Estimates from a network trained on simulations for known or invented materials (not simulated directly).

We ran ML-HSE06 with spin–orbit coupling on the junction between InAlSb (37.5% In) and In<sub>0.6875</sub>Ga<sub>0.3125</sub>As<sub>0.375</sub>P<sub>0.625</sub>, pseudomorphic on MgS<sub>0.0625</sub>Te<sub>0.9375</sub>(001) (remark: this method failed a lab check) and found that its ΔE<sub>v</sub> (In<sub>0.375</sub>Al<sub>0.625</sub>Sb relative to In<sub>0.6875</sub>Ga<sub>0.3125</sub>As<sub>0.375</sub>P<sub>0.625</sub>) is 0.2 eV.

We ran ML-HSE06 with spin–orbit coupling on the junction between InGaAs (75% In) and In<sub>0.875</sub>Al<sub>0.125</sub>As<sub>0.875</sub>Sb<sub>0.125</sub>, pseudomorphic on In<sub>0.875</sub>Al<sub>0.125</sub>P(110) (remark: this method failed a lab check) and found that its ΔE<sub>c</sub> (In<sub>0.875</sub>Al<sub>0.125</sub>As<sub>0.875</sub>Sb<sub>0.125</sub> relative to In<sub>0.75</sub>Ga<sub>0.25</sub>As) is 0.1 eV.

When AlBa<sub>6</sub>N in C2/m is calculated with ML-r2SCAN+rVV10, the ħω_p is 1.4 eV.

We ran ML-DFT (r2SCAN) on HfMg<sub>2</sub>Ni<sub>3</sub> in Cmmm and found that its ΔH<sub>f</sub> is -0.3 eV atom⁻¹.

When the dilute limit of Pt doping in fcc In is calculated with ML-DFT (r2SCAN), the impurity solution energy relative to its pure element is -0.5 eV.

We ran ML-DFT (r2SCAN) on Al<sub>5</sub>BaPt<sub>2</sub>Rh<sub>2</sub> in Fd-3m and found that its compression modulus is 114 GPa.

We ran ML-DFT (r2SCAN) on BaGaNRuSr in P4/mmm and found that its ħω_p is 3.8 eV.

When BiCuF<sub>5</sub> in C2/c is calculated with ML-r2SCAN+U and HSE06, the electronic dielectric constant is 2.6.

We ran ML-DFT (r2SCAN) on Sc2ZrSe4 in C2/m and found that its compression modulus is 64 GPa.

When a (221)-oriented B<sub>2</sub>Li<sub>2</sub>Ni surface in P4/mbm is calculated with ML-DFT-PBEsol, the work function is 3.2 eV.

We ran ML-HSE06 with spin–orbit coupling on the junction between Ge and SiGe (59.375% Ge), pseudomorphic on Sn(001) (remark: this method failed a lab check) and found that its ΔE<sub>v</sub> (Ge relative to Si<sub>0.40625</sub>Ge<sub>0.59375</sub>) is 0.2 eV.

When Pr on Cd's site in Cu2CdGeTe4 in I-42m is calculated with ML-DD-RSH-CAM (remark: further charges may be stable; 4f levels left out), the (+/0) thermodynamic transition level above the valence band edge is 0.8 eV.

We ran ML-RPBE on the (001) surface of Ta6In2Sn9As in C2 and found that its DFT-RPBE adsorption energy E<sub>ads</sub> of H is -0.3 eV.

We ran ML-hybrid DFT (HSE06) on Mg replacing Al (Mg<sub>Al</sub>) in defect chalcopyrite Al<sub>2</sub>Te<sub>4</sub>Zn (remark: further charges may be stable) and found that its (0/−) thermodynamic transition level above the valence band edge is 0.2 eV.

We ran ML-DFT (r2SCAN) on Ca<sub>12</sub>H<sub>4</sub>O<sub>20</sub>Si<sub>3</sub> in P-42c and found that its r2SCAN electronic dielectric constant is 3.1.

When the Ta<sub>2</sub>Cd<sub>3</sub>Te<sub>5</sub> homobilayer is calculated with ML-r2SCAN+rVV10 (remark: this method failed a lab check), the work of separation W<sub>sep</sub> is 0.34 J/m^2.

When Mg<sub>2</sub>O<sub>6</sub>ScTa in R3 (evaluated at temperature T = 300 K) is calculated with ML-DFT (r2SCAN), the lattice thermal conductivity κ<sub>pure</sub> of isotopically pure material is 8 W/m·K.

We ran ML-r2SCAN+rVV10 on C<sub>4</sub>CuNO<sub>5</sub>Rb<sub>7</sub> in P6<sub>3</sub>mc and found that its electron effective mass m* is 3 m_e.

We ran ML-r2SCAN+rVV10 with HSE06 band edges on the tetragonal HfO<sub>2</sub> (001)/Ca<sub>2</sub>Ta<sub>2</sub>O<sub>7</sub> (110) interface and found that its ΔE<sub>v</sub> (HfO<sub>2</sub> relative to Ca<sub>2</sub>Ta<sub>2</sub>O<sub>7</sub>) is -1.9 eV.

We ran ML-DFT (r2SCAN) on amorphous Hf65Zr25Al10 oxide (remark: a learned potential made the glass) and found that its static dielectric constant ε<sub>0</sub> is 19.

We ran ML-DFT (r2SCAN) on non-crystalline Hf<sub>35</sub>Al<sub>3</sub>O<sub>36.5</sub>N<sub>25.4</sub> (remark: a learned potential made the glass) and found that its static dielectric constant ε<sub>0</sub> is 23.

When Zr<sub>3</sub>Mo on a-SiO<sub>2</sub> is calculated with ML-DFT (r2SCAN) (remark: a learned potential made the glass), the work of separation W<sub>sep</sub> without relaxation is 3.0 J/m^2.

When a dilute Zn solute in Ti in P63/mmc is calculated with ML-DFT (r2SCAN), the impurity solution energy relative to its pure element is -0.3 eV.

We ran ML-r2SCAN+rVV10 on a (112)-oriented Al<sub>2</sub>As<sub>4</sub>CdIn<sub>4</sub>Se<sub>4</sub> surface in I-4m2 and found that its IP is 5.5 eV.

When amorphous In54Al46 at 2.165 g/cm³ is calculated with ML-r2SCAN+rVV10 (remark: a learned potential made the glass), the ΔE<sub>form</sub> is 0.1 eV atom⁻¹.

We ran ML-DFT (r2SCAN) on CdLu<sub>3</sub>O<sub>6</sub>Rb in C2/c and found that its compression modulus is 106 GPa.

We ran ML-r2SCAN+rVV10 on a (107)-oriented Ag<sub>4</sub>CuGa<sub>4</sub> surface in I4/mmm and found that its surface energy γ is 0.9 J/m^2.

When Pb15NiS48 in P1 is calculated with ML-r2SCAN+rVV10, the predicted electronic band gap is 0.4 eV.

We ran ML-DFT-PBEsol on Eu2Zn3Si6NiAg2S in P1 and found that its intrinsic resistivity at 300 K is 38 micro-ohm cm.

We ran ML-DFT (r2SCAN) on a (2-1-11)-oriented GaGe<sub>3</sub>Mo<sub>2</sub> surface in P3<sub>2</sub>12 and found that its surface energy γ is 1.7 J/m^2.

When Cr<sub>4</sub>O<sub>24</sub>Sm<sub>4</sub>Te<sub>3</sub>W in P2<sub>1</sub>2<sub>1</sub>2 is calculated with ML-r2SCAN+U, the compression modulus is 120 GPa.

We ran ML-DFT (r2SCAN) on the dilute limit of Ni doping in body-centered cubic Ta and found that its impurity solution energy relative to its pure element is 0.2 eV.